Estimates, from a fitted model

Columns: ML-estimated thermal expansion coefficient [10⁻⁶ K⁻¹]; ML-estimated thermal conductivity [W m⁻¹ K⁻¹]; ML-estimated bulk modulus [gigapascals]
Si0.97Cd0.03Se, 10.7 3.15 27
Ni6Si4.2B0.8, 12.8 21.0 190
Al4Be5Si2C2O19, 7.2 5.6 130
Ti3Co2Re2Rh9, 9.5 19.6 260
Hf0.06Ti2.94CuC2 (hafnium titanium copper carbide), 8.7 18.9 170
HfInMoC (hafnium indium molybdenum carbide), 8.5 22.4 170
K2Ti3Te6, 24.5 0.85 29
Ga2Ge3Ir3O12 (Ia-3d), 5.4 5.4 200
Tb2Se3 (terbium selenide), 13.0 1.36 75
Sc3AlO6 (scandium aluminum oxide), 8.5 9.6 190
MgSeO3, 15.5 3.07 90
Sc-Zr-Al compound Sc0.83Zr0.17Al3, 15.4 41.8 90
Zn2FeF6 (zinc iron fluoride), 12.4 3.17 100
Mo2NbY3Sr2O15, 9.7 1.74 100
ReGe (rhenium germanide), 9.2 11.9 220
Cr-Sn compound Cr3Sn, 13.5 6.4 120
Pb3Cr2S3O12, 14.0 1.41 47
Ag2As4Pd3O14, 9.6 3.21 54
Sr3TmRhO6 (strontium thulium rhodium oxide) (R-3c), 11.4 1.74 130
PrInPO, 11.2 3.47 80
BaCdLaO4 (barium cadmium lanthanum oxide), 12.3 1.68 100
AlCrO3, 7.0 8.2 240
FeClF, 15.2 2.77 44
Ta9AsO25, 2.2 2.89 190